Estimated by a model fitted to DFT

orthorhombic IrSi(101)/tetragonal CuInS$_2$(103) stack; ML-r2SCAN+rVV10 (remark: this method failed a lab check: work of separation); ideal work of separation (W$_{sep}$) 1.82 J/m²
hexagonal Zr$_5$Ge$_3$(0001)/hexagonal BaAgP(0001) stack; ML-r2SCAN+rVV10 (remark: this method failed a lab check: work of separation); ideal work of separation (W$_{sep}$) 1.93 J/m²
hexagonal Hf(10$\bar{1}$1)/orthorhombic SiS$_2$(010) stack; ML-r2SCAN+rVV10 (remark: this method failed a lab check: work of separation); ideal work of separation (W$_{sep}$) 1.72 J/m²
cubic MgAu(100)/cubic RhSi(110) stack; ML-r2SCAN+rVV10; ideal work of separation (W$_{sep}$) 2.47 J/m²
cubic Co$_2$FeSi(110)/cubic Ag$_2$O(110) stack; ML-r2SCAN+rVV10 (remark: this method failed a lab check: work of separation); ideal work of separation (W$_{sep}$) 2.06 J/m²
monoclinic As$_2$S$_3$(010)/tetragonal K$_2$PdCl$_4$(201) stack; ML-r2SCAN+rVV10; ideal work of separation (W$_{sep}$) 0.19 J/m²
I-42d AgAlS2(103) on I-42m Cu2CdGeSe4(103); ML-r2SCAN+rVV10; ideal work of separation (W$_{sep}$) 1.46 J/m²
TiAl(101) coating on tugarinovite-type WO$_2$(100); ML-r2SCAN+rVV10 (remark: this method has passed no lab check, and failed one on pairs that react); separation work 2.48 J/m²